Formula  Functional  Remark  Conduction band offset (barrier for electrons) [eV]
amorphous Al0.9Si0.1O1.13N0.28 on 4H-SiC  ML-r²SCAN with hybrid band edges  a learned potential made the glass; this method failed a lab check  0.87
amorphous Y0.9B0.1O1.5/GaN  ML-r²SCAN with hybrid band edges  a learned potential made the glass; this method failed a lab check  1.61
amorphous Y0.6Be0.4O1.3 on 4H-SiC  ML-r²SCAN with hybrid band edges  a learned potential made the glass; this method failed a lab check  0.62
amorphous Al0.8Ca0.2O1.4/4H-SiC  ML-r²SCAN with hybrid band edges  a learned potential made the glass; this method failed a lab check  0.87
amorphous Si0.6Ge0.4O2/Ga2AsP  ML-r²SCAN with hybrid band edges  a learned potential made the glass; this method failed a lab check  2.12
amorphous Si0.8Zr0.2O2/Ge  ML-r²SCAN with hybrid band edges  a learned potential made the glass; this method failed a lab check  3.98
amorphous Hf0.8P0.2O1.8N0.2/InAs  ML-r²SCAN with hybrid band edges  a learned potential made the glass; this method failed a lab check  3.56
amorphous Mg0.6Hf0.4O1.4/GaN  ML-r²SCAN with hybrid band edges  a learned potential made the glass; this method failed a lab check  1.58
amorphous Ti0.9Ho0.1O1.95/GaN  ML-r²SCAN with hybrid band edges  a learned potential made the glass; this method failed a lab check; 4f levels left out  0.65
amorphous B0.9Zn0.1O1.45 on GaAs  ML-r²SCAN with hybrid band edges  a learned potential made the glass; this method failed a lab check  3.66
amorphous Si0.9Sc0.1O1.95/InAlAs2  ML-r²SCAN with hybrid band edges  a learned potential made the glass; this method failed a lab check  3.42
amorphous Be0.6Sr0.4O1 on monolayer MoS2  ML-r²SCAN with hybrid band edges  a learned potential made the glass; this method failed a lab check  3.83
amorphous ZrO1.22N0.52/InGaAs2  ML-r²SCAN with hybrid band edges  a learned potential made the glass; this method failed a lab check  1.68
amorphous Lu0.6Sc0.4O1.5 on 4H-SiC  ML-r²SCAN with hybrid band edges  a learned potential made the glass; this method failed a lab check  0.29
amorphous Sc0.8Si0.2O0.97N0.42/GaN  ML-r²SCAN with hybrid band edges  a learned potential made the glass; this method failed a lab check  1.58
amorphous Al0.9Ta0.1O1.6 on GaN  ML-r²SCAN with hybrid band edges  a learned potential made the glass; this method failed a lab check  2.61
amorphous Sc0.7Zr0.3O1.65/4H-SiC  ML-r²SCAN with hybrid band edges  a learned potential made the glass; this method failed a lab check  0.48
amorphous Si0.7Ga0.3O1.85/InAs  ML-r²SCAN with hybrid band edges  a learned potential made the glass; this method failed a lab check  3.80
amorphous Zr0.8La0.2O1.9 on 4H-SiC  ML-r²SCAN with hybrid band edges  a learned potential made the glass; this method failed a lab check  0.32
amorphous Dy0.8Y0.2O1.5/Si  ML-r²SCAN with hybrid band edges  a learned potential made the glass; this method failed a lab check; 4f levels left out  1.52
amorphous Ga0.8Ti0.2O1.16N0.29/4H-SiC  ML-r²SCAN with hybrid band edges  a learned potential made the glass; this method failed a lab check  -0.54
amorphous Ti0.7Ga0.3O1.85/Si3Ge  ML-r²SCAN with hybrid band edges  a learned potential made the glass; this method failed a lab check  0.47
amorphous P2Ti2O9/GaN  ML-r²SCAN with hybrid band edges  a learned potential made the glass; this method failed a lab check  1.51
amorphous Hf0.8Nb0.2O2.1/GaN  ML-r²SCAN with hybrid band edges  a learned potential made the glass; this method failed a lab check  1.33
amorphous Ga0.7La0.3O1.5/GaN  ML-r²SCAN with hybrid band edges  a learned potential made the glass; this method failed a lab check  0.96
amorphous Mg0.6Be0.4O/InGaP2  ML-r²SCAN with hybrid band edges  a learned potential made the glass; this method failed a lab check  2.06
amorphous Au0.7Hf0.3O1.65/4H-SiC  ML-r²SCAN with hybrid band edges  a learned potential made the glass; this method failed a lab check  -0.17
amorphous Tm0.7Si0.3O1.65/GaN  ML-r²SCAN with hybrid band edges  a learned potential made the glass; this method failed a lab check; 4f levels left out  2.30
amorphous Si0.9Al0.1O1.95/1L WSe2  ML-r²SCAN with hybrid band edges  a learned potential made the glass; this method failed a lab check  2.22
amorphous BPO4/GaAs  ML-r²SCAN with hybrid band edges  a learned potential made the glass; this method failed a lab check  4.18
amorphous Pr0.8B0.2O1.5/GaN  ML-r²SCAN with hybrid band edges  a learned potential made the glass; this method failed a lab check; 4f levels left out  1.82
amorphous Ti0.7Hf0.3O2/GaAs  ML-r²SCAN with hybrid band edges  a learned potential made the glass; this method failed a lab check  0.83